Rough figures, taken from calculations and perturbed at random

When C on O's site next to Hf on Al's site in alpha-Al2O3 [R-3c] is calculated with approximate HSE06, the (3+/2+) thermodynamic transition level above the valence band edge is 2.1 eV.
When a sulfur–vacancy defect pair ($\mathrm{S_{O}}$–$\mathrm{Vac_{Si}}$) in α-quartz silicon dioxide is calculated with approximate HSE06 (remark: the host may rearrange around v_Si(-2)), the complex binding energy for ($\mathrm{S_{O}}$–$\mathrm{Vac_{Si}}$)′′ from $\mathrm{S_{O}}^{×}$ + $\mathrm{Vac_{Si}}$′′ (positive means attraction) is 4.82 eV.
We ran approximate HSE06 on a carbon–oxygen defect pair ($\mathrm{C_{S}}$–$\mathrm{O_{S}}$) in tungstenite (tungsten disulphide) [P6$_3$/mmc] (remark: C_S–O_S(0) has its parts in two layers; C_S–O_S(-1) has its parts in two layers) and found that its acceptor ionization energy (0/-) is 0.77 eV.
When La on Hf's site next to Si on Hf's site in HfO2 [Pca21] is calculated with approximate HSE06 (remark: some electrons of La_Hf–Si_Hf(-3) may be the host's own), the complex binding energy for ($\mathrm{La_{Hf}}$–$\mathrm{Si_{Hf}}$)′′′ from $\mathrm{La_{Hf}}$′ + $\mathrm{Si_{Hf}}$′′ (positive means attraction) is 0.01 eV.
When an oxygen–phosphorus defect pair ($\mathrm{O_{C}}$–$\mathrm{P_{C}}$) in diamond (carbon) is calculated with approximate HSE06, the complex binding energy for ($\mathrm{O_{C}}$–$\mathrm{P_{C}}$)$^{×}$ from $\mathrm{O_{C}}$′ + $\mathrm{P_{C}}^{•}$ (positive means attraction) is 3.33 eV.
When a fluorine–germanium defect pair ($\mathrm{F_{C}}$–$\mathrm{Ge_{Si}}$) in 4H-silicon carbide [P6$_3$mc] is calculated with approximate HSE06, the complex binding energy for ($\mathrm{F_{C}}$–$\mathrm{Ge_{Si}}$)$^{•••}$ from $\mathrm{F_{C}}^{•••}$ + $\mathrm{Ge_{Si}}^{×}$ (positive means attraction) is 0.32 eV.
We ran approximate HSE06 on interstitial arsenic diffusion in Si$_2$N$_2$O (disilicon dinitride oxide) [Cmc2$_1$] (orthorhombic, +1 charge state) (remark: At the highest saddle the closed shell isn't the lowest electronic state; If the spin changes on the way, to 2 unpaired electrons, the barrier in r2SCAN could be as low as 0.53 eV; If the spin changes on the way, to 2 unpaired electrons, the barrier in HSE06 could be as low as 0.58 eV) and found that its [0 0 1] migration barrier is 1.05 eV.
When interstitial tin diffusion in WSe$_2$ (tungsten diselenide) [P6$_3$/mmc] (bulk 2H, +2 charge state) is calculated with approximate r²SCAN (remark: r2SCAN's barrier changed by -0.26 eV from the smaller supercell to the larger, so it may not be converged in the cell's size), the ΔE$_m$ for migration in the (0 0 1) plane is 1 eV.
We ran approximate HSE06 on a hafnium–magnesium defect pair ($\mathrm{Hf_{Al}}$–$\mathrm{Mg_{Al}}$) in wurtzite aluminum nitride and found that its complex binding energy for ($\mathrm{Hf_{Al}}$–$\mathrm{Mg_{Al}}$)′ from $\mathrm{Hf_{Al}}^{×}$ + $\mathrm{Mg_{Al}}$′ (positive means attraction) is 0.34 eV.
We ran approximate HSE06 on a calcium–beryllium defect pair ($\mathrm{Ca_{Ga}}$–$\mathrm{Be_{i}}$) in wurtzite gallium(III) nitride [P6$_3$mc] and found that its complex binding energy for neutral pair from neutral constituents (positive means attraction) is 4.38 eV.
When interstitial potassium diffusion in GeO$_2$ (germania) [P3$_1$21] (α-quartz, +1 charge state) is calculated with approximate r²SCAN, the [0 0 1] migration barrier is 0.25 eV.
We ran approximate HSE06 on a hafnium–vacancy defect pair ($\mathrm{Hf_{Y}}$–$\mathrm{Vac_{Y}}$) in cubic yttria [Ia$\bar{3}$] (remark: the host may rearrange around Hf_Y–v_Y(+2); the host may rearrange around v_Y(+1)) and found that its complex binding energy for ($\mathrm{Hf_{Y}}$–$\mathrm{Vac_{Y}}$)$^{••}$ from $\mathrm{Hf_{Y}}^{•}$ + $\mathrm{Vac_{Y}}^{•}$ (positive means attraction) is 0.16 eV.
When Sn on In's site next to a vacancy of Zn in InGaZnO4 [P2/m] (an ordered alloy) is calculated with approximate HSE06 (remark: Sn_In–v_Zn can rearrange into a lower defect), the complex binding energy for E$_F$ at the CBM (positive means attraction) is 0.62 eV.
We ran approximate HSE06 on a phosphorus–hydrogen defect pair ($\mathrm{P_{Si}}$–$\mathrm{H_{i}}$) in diamond cubic silicon and found that its (2+/0) thermodynamic transition level above the valence band edge is 0.56 eV.
When a silicon–tungsten defect pair ($\mathrm{Si_{Hf}}$–$\mathrm{W_{Hf}}$) in HfZrO$_4$ (HZO) [Pc] (ordered alloy phase) is calculated with approximate HSE06 (remark: some electrons of Si_Hf–W_Hf(-3) may be the host's own; some electrons of Si_Hf–W_Hf(-6) may be the host's own; Si_Hf–W_Hf(-6) may not be converged; the host may rearrange around Si_Hf–W_Hf(-6)), the (3-/6-) thermodynamic transition level below the conduction band edge is 0.52 eV.
When interstitial tin diffusion in TiO$_2$ (titania) [I4$_1$/amd] (anatase, +4 charge state) is calculated with approximate HSE06 (remark: In r2SCAN a form with the displaced host atom further from the guest, or the host further rearranged, lies up to 0.2 eV below the lowest compact form), the three-dimensional migration energy is 1.29 eV.
When an indium–hydrogen defect pair ($\mathrm{In_{Ga}}$–$\mathrm{H_{i}}$) in zinc-blende gallium(III) arsenide is calculated with approximate HSE06, the complex binding energy for ($\mathrm{In_{Ga}}$–$\mathrm{H_{i}}$)′ from $\mathrm{In_{Ga}}^{×}$ + $\mathrm{H_{i}}$′ (positive means attraction) is -0.14 eV.
We ran approximate HSE06 on a nitrogen–vacancy defect pair ($\mathrm{N_{Te}}$–$\mathrm{Vac_{Zn}}$) in cubic zinc telluride (remark: N_Te–v_Zn(+2) can rearrange into a lower defect; the host may rearrange around N_Te–v_Zn(+2); N_Te–v_Zn(+1) can rearrange into a lower defect; the host may rearrange around N_Te–v_Zn(+1); N_Te–v_Zn can rearrange into a lower defect) and found that its (2+/+) thermodynamic transition level above the valence band edge is 0.05 eV.
When interstitial gold diffusion in YF$_3$ (yttrium trifluoride) [Pnma] (orthorhombic, +3 charge state) is calculated with approximate HSE06, the three-dimensional migration energy is 1.23 eV.
When a tin–titanium defect pair ($\mathrm{Sn_{Ga}}$–$\mathrm{Ti_{Ga}}$) in β-gallium(III) oxide [C2/m] is calculated with approximate HSE06, the complex binding energy for E$_F$ at midgap (positive means attraction) is -0.52 eV.
When a silver–vacancy defect pair ($\mathrm{Ag_{Cd}}$–$\mathrm{Vac_{Cd}}$) in sphalerite-type cadmium telluride is calculated with approximate HSE06 (remark: Ag_Cd–v_Cd can rearrange into a lower defect), the (-/2-) thermodynamic transition level below the conduction band edge is 0.33 eV.
When interstitial lithium diffusion in ZnS (zinc sulphide) [F$\bar{4}$3m] (zinc-blende, +1 charge state) is calculated with approximate r²SCAN, the three-dimensional migration energy is 0.95 eV.
We ran approximate HSE06 on a germanium atom occupying a zirconium lattice site in monoclinic zirconium dioxide [P2$_1$/c] and found that its (0/2-) thermodynamic transition level above the valence band edge is 3.89 eV.
When interstitial vanadium diffusion in MgO (magnesia) [Fm$\bar{3}$m] (rock-salt, +2 charge state, unpaired electrons: 3) is calculated with approximate r²SCAN (remark: In r2SCAN a form with the displaced host atom further from the guest, or the host further rearranged, lies up to 0.2 eV below the lowest compact form), the three-dimensional migration energy is 1.41 eV.